Estimates for ideal, clean interfaces

crystal  method  work of separation (WoS) [J/m²]
α-Mg3Sb2(0001) with a rhombohedral RbHoS2(0001) overlayer  surrogate r2SCAN+rVV10  0.5